ML estimates for possibly hypothetical materials:

formula & symmetry & functional & remark & result \\
\hline
amorphous silica covered by AgSi & - & ML-r2SCAN & a learned potential made the glass; this method failed a lab check & EWF 4.08 eV \\
Rb$_4$InHf$_2$SnAsO$_{12}$ & P3m1 & ML-G0W0 with spin-orbit coupling & - & predicted VBM–CBM gap 4.24 eV \\
tungsten(110) on a SrO-terminated strontium titanate (001) (cubic perovskite type) substrate & - & ML-r²SCAN+rVV10 with HSE06 band edges & - & n-SBH 0.05 eV \\
hexagonal BaAg$_5$(10$\bar{1}$0)/cubic lanthanum oxide (110) & - & ML-r²SCAN+rVV10 with HSE06 band edges & this method failed a lab check & n-SBH 1.48 eV \\